Neural-network predictions for known or invented materials

Calculations on monoclinic BaBi$_2$F$_8$ [C2/m] with ML-r2SCAN yield an isochoric specific heat capacity (298 K) of 0.355 J/(g K).
Calculations on Ba3TiO5 [P4/ncc] with ML-r2SCAN yield an isochoric specific heat capacity (298 K) of 0.353 J/(g K).
With ML-r2SCAN, we obtain for Y17Zr6VO36 [P1] an isochoric specific heat capacity (298 K) of 0.448 J/(g K).
Calculations on Ac3NbO6Cl3 [P21/m] with ML-r2SCAN yield an isochoric specific heat capacity (298 K) of 0.291 J/(g K).
Calculations on tetragonal NiRhAs [P4/nmm] with ML-r2SCAN yield an isochoric specific heat capacity (298 K) of 0.296 J/(g K).
With ML-r2SCAN, we obtain for Li2In2TeSe2S [P-1] an isochoric specific heat capacity (298 K) of 0.326 J/(g K).
Calculations on Sc4HfSiO4(AsO4)4 [Imma] with ML-r2SCAN yield an isochoric specific heat capacity (298 K) of 0.521 J/(g K).
Calculations on monoclinic Mg$_8$Al$_{15}$Co$_3$Pb$_2$O$_{36}$ [P2$_1$] with ML-r2SCAN yield an isochoric specific heat capacity (298 K) of 0.602 J/(g K).
With ML-r2SCAN+rVV10, we obtain for MgPdY4Se8 [R3m] an isochoric specific heat capacity (298 K) of 0.298 J/(g K).
With ML-r2SCAN, we obtain for hexagonal Lu$_5$Ge$_3$B [P6$_3$/mcm] an isochoric specific heat capacity (298 K) of 0.192 J/(g K).
Calculations on monoclinic ZrSe$_2$Br$_2$ [C2/m] with ML-r2SCAN+rVV10 yield an isochoric specific heat capacity (298 K) of 0.292 J/(g K).
Calculations on M-HoTaO$_4$ with ML-r2SCAN yield an isochoric specific heat capacity (298 K) of 0.279 J/(g K).
With ML-r2SCAN+rVV10, we obtain for monoclinic K2PuHfSe4 [#10] an isochoric specific heat capacity (298 K) of 0.240 J/(g K).
With ML-r2SCAN, we obtain for K3TlF4 [Amm2] an isochoric specific heat capacity (298 K) of 0.472 J/(g K).
Calculations on LaV7 [I4/mmm] with ML-r2SCAN yield an isochoric specific heat capacity (298 K) of 0.378 J/(g K).
Calculations on monoclinic CsAlF$_4$ [P2$_1$/m] with ML-r2SCAN yield an isochoric specific heat capacity (298 K) of 0.520 J/(g K).
With ML-r2SCAN, we obtain for monoclinic La$_7$Ir$_3$Pt$_9$Au$_{15}$ [Cm] an isochoric specific heat capacity (298 K) of 0.133 J/(g K).
With ML-r2SCAN, we obtain for monoclinic Ag2ScRuO5 [#14] an isochoric specific heat capacity (298 K) of 0.407 J/(g K).
With ML-r2SCAN, we obtain for orthorhombic CuIrO$_4$ [Pbcm] an isochoric specific heat capacity (298 K) of 0.349 J/(g K).
With ML-r2SCAN, we obtain for monoclinic YAl$_2$N$_3$ [Cc] an isochoric specific heat capacity (298 K) of 0.546 J/(g K).
With ML-r2SCAN, we obtain for InAl2N3 [Cc] an isochoric specific heat capacity (298 K) of 0.468 J/(g K).
With ML-r2SCAN+U, we obtain for Y3Al3Cr2O12 [Ia-3d] an isochoric specific heat capacity (298 K) of 0.554 J/(g K).
Calculations on trigonal Sb$_2$TeSe$_2$ [P$\bar{3}$c1] with ML-r2SCAN yield an isochoric specific heat capacity (298 K) of 0.229 J/(g K).
With ML-r2SCAN, we obtain for orthorhombic AgScSeS [I2$_1$2$_1$2$_1$] an isochoric specific heat capacity (298 K) of 0.356 J/(g K).